These calculated values have been blurred a little, so none is exact.

If approximate hybrid DFT (HSE06) is used for Pb in place of Ge or Si at the interface of Si on Si0.75Ge0.25(001) (1.66×10¹⁴ per cm²) (remark: the alloy is an ordered stand-in), the resulting E_seg (from bulk Si) is -0.07 eV.
System: Bi_Ge or Bi_Si at the Ge/Si₀.₂₅Ge₀.₇₅(001) heterointerface (1.59×10¹⁴/cm²) (remark: the alloy is an ordered stand-in); functional: approximate DFT (r2SCAN); impurity segregation energy (interface minus bulk Si₀.₂₅Ge₀.₇₅): 0.0 eV.
Approximate DFT (r2SCAN) impurity segregation energy (interface minus bulk GaP) for interstitial F at the GaP/Si(001) interface (0.84×10¹⁴/cm²): about -0.2 eV.
According to approximate DFT (r2SCAN), the impurity segregation energy (interface minus bulk In₀.₅Al₀.₅P) for Mg in place of Al, Ga or In at the interface of In0.5Al0.5P on In0.5Ga0.5P(001) (1.55×10¹⁴ per cm²) equals about -0.05 eV.
We report the approximate hybrid DFT (HSE06) E_seg (from bulk Si) for a substitutional C impurity (Ge or Si site) at the Si₀.₅Ge₀.₅-on-Si(111) interface (1.95×10¹⁴/cm²) (remark: the alloy is an ordered stand-in) as about -0.1 eV.
Here the E_seg (from bulk Si) for interstitial bromine at the interface of germanium grown on (001)-oriented silicon (0.84×10¹⁴/cm²) is given by approximate DFT (r2SCAN) as about -0.4 eV.
Within the approximate DFT (r2SCAN) approximation, the E_seg (from bulk Ge) for substitutional P on Ge or Si sites at the Ge/Si(110) interface (0.8×10¹⁴/cm²) takes the value -0.05 eV.
